crystal & theory & remark & result \\
\hline
InGaP$_2$ (112) [zincblende (110)]/cubic C (111) & ML-r2SCAN+rVV10 with HSE06 band edges & - & barrier height for holes going from InGaP$_2$ to C 0.23 eV \\
ThO$_2$ (111)/Ca$_4$As$_2$O (001) & ML-r2SCAN+rVV10 with HSE06 band edges & - & barrier height for holes going from ThO$_2$ to Ca$_4$As$_2$O -3.38 eV \\
BeAl$_2$O$_4$ (101)/HoAuSn (110), lattice match 2 & ML-r2SCAN+rVV10 with HSE06 band edges & 4f levels left out & barrier height for holes going from BeAl$_2$O$_4$ to HoAuSn -4.82 eV \\
K$_2$HgO$_2$ (001)/SrO$_2$ (001) & ML-r2SCAN+rVV10 with HSE06 band edges & - & barrier height for holes going from K$_2$HgO$_2$ to SrO$_2$ 1.08 eV \\
CsO (011)/CuGaS$_2$ (101) & ML-r2SCAN+rVV10 with HSE06 band edges & - & barrier height for holes going from CsO to CuGaS$_2$ 1.24 eV \\
Al$_4$CO$_4$ (010)/Na$_2$S (111) & ML-r2SCAN+rVV10 with HSE06 band edges & - & barrier height for holes going from Al$_4$CO$_4$ to Na$_2$S -2.29 eV \\
Cs$_2$SnCl$_6$ (111)/SrY$_2$O$_4$ (100), lattice match 2 & ML-r2SCAN+rVV10 with HSE06 band edges & - & barrier height for holes going from Cs$_2$SnCl$_6$ to SrY$_2$O$_4$ -2.57 eV \\
Pnna SnWO4(010) on P63mc BeO(0001)A & ML-r2SCAN+rVV10 with HSE06 band edges & - & barrier height for holes going from SnWO$_4$ to BeO 2.97 eV \\